Surrogate-model predictions for possibly hypothetical materials:

ML-HSE gives non-crystalline 63.9SiO2·19.7Y2O3·16.3Sc2O3 (remark: a learned potential made the glass) a predicted gap with tail states of 5.67 eV.
ML-HSE predicts that non-crystalline Si13As14Te73 (remark: a learned potential made the glass) has a predicted gap without tail states of 1.41 eV.
ML-HSE gives non-crystalline Ge24As11Te65 (remark: a learned potential made the glass) a predicted gap without tail states of 1.28 eV.
ML-r²SCAN gives non-crystalline Si0.61Y0.27Al0.12O1.161N0.429 (remark: a learned potential made the glass) a predicted gap with tail states of 3.69 eV.
ML-r²SCAN gives amorphous Si81Al14Mg5 oxide (remark: a learned potential made the glass) a predicted gap with tail states of 4.91 eV.
ML-HSE predicts that non-crystalline Al0.63Ta0.37O1.654N0.144 (remark: a learned potential made the glass) has a predicted gap with tail states of 4.34 eV.
ML-HSE gives non-crystalline 75SiO2·14.4Al2O3·10.6Y2O3 (remark: a learned potential made the glass) a predicted gap with tail states of 5.82 eV.
ML-r²SCAN gives amorphous Si81Ta19 oxynitride with 26% N (remark: a learned potential made the glass) a predicted gap with tail states of 2.49 eV.
ML-r²SCAN+D3 gives amorphous As10S90 (remark: a learned potential made the glass) a predicted gap without tail states of 2.40 eV.
ML-HSE predicts that non-crystalline Si5As16Te44S35 (remark: a learned potential made the glass) has a predicted gap without tail states of 1.66 eV.
ML-r²SCAN+D3 predicts that non-crystalline Sb31Se9S60 (remark: a learned potential made the glass) has a predicted gap without tail states of 1.34 eV.
ML-r²SCAN predicts that amorphous As64Sc20Y16 oxynitride with 20% N (remark: a learned potential made the glass) has a predicted gap with tail states of 2.96 eV.
ML-HSE predicts that non-crystalline Mg0.63Si0.37O1.119N0.167 (remark: a learned potential made the glass) has a predicted gap with tail states of 4.29 eV.
ML-HSE gives non-crystalline Si0.36Sc0.3Ta0.27Al0.07O1.037N0.609 (remark: a learned potential made the glass) a predicted gap with tail states of 3.70 eV.
ML-r²SCAN+D3 gives amorphous Si42As13Se45 (remark: a learned potential made the glass) a predicted gap without tail states of 1.94 eV.
ML-r²SCAN+D3 gives non-crystalline Ge87Sb13 (remark: a learned potential made the glass) a predicted gap without tail states of 1.22 eV.
ML-HSE predicts that amorphous La30Al29Si21Ta20 oxide (remark: a learned potential made the glass) has a predicted gap with tail states of 5.38 eV.
ML-HSE gives non-crystalline 76SiO2·24MgO (remark: a learned potential made the glass) a predicted gap with tail states of 5.60 eV.
ML-HSE predicts that non-crystalline Ge13As48Sb7Se6S26 (remark: a learned potential made the glass) has a predicted gap without tail states of 1.88 eV.
ML-r²SCAN predicts that amorphous As53La33Sc14 oxynitride with 37% N (remark: a learned potential made the glass) has a predicted gap with tail states of 2.73 eV.
ML-HSE predicts that non-crystalline Ga15Sb10Te28Se47 (remark: a learned potential made the glass) has a predicted gap without tail states of 1.47 eV.
ML-r²SCAN gives non-crystalline Te0.74Sc0.16Sr0.1O1.192N0.419 (remark: a learned potential made the glass) a predicted gap with tail states of 2.06 eV.
ML-r²SCAN predicts that non-crystalline Si0.7Al0.22Sc0.08O1.064N0.524 (remark: a learned potential made the glass) has a predicted gap with tail states of 3.18 eV.
ML-HSE predicts that non-crystalline Ta0.52Si0.48O1.427N0.555 (remark: a learned potential made the glass) has a predicted gap with tail states of 3.33 eV.
ML-r²SCAN+D3 predicts that non-crystalline Ge19Si21Sb8S52 (remark: a learned potential made the glass) has a predicted gap without tail states of 1.90 eV.
ML-r²SCAN predicts that amorphous Ti70Y20Si10 oxide (remark: a learned potential made the glass) has a predicted gap with tail states of 3.00 eV.
ML-HSE predicts that non-crystalline 40.8Y2O3·59.2SiO2 (remark: a learned potential made the glass) has a predicted gap with tail states of 5.58 eV.
ML-HSE predicts that non-crystalline Si7As32Sb23Te10Se28 (remark: a learned potential made the glass) has a predicted gap without tail states of 1.66 eV.
ML-HSE gives non-crystalline Al0.58Ti0.42O1.33N0.253 (remark: a learned potential made the glass) a predicted gap with tail states of 3.42 eV.
ML-HSE gives non-crystalline Se84O16 (remark: a learned potential made the glass) a predicted gap without tail states of 2.27 eV.
ML-r²SCAN+D3 predicts that amorphous Ge16As17Se41S26 (remark: a learned potential made the glass) has a predicted gap without tail states of 1.98 eV.
ML-HSE gives non-crystalline 64.9SiO2·29.1Y2O3·6.1Al2O3 (remark: a learned potential made the glass) a predicted gap with tail states of 5.71 eV.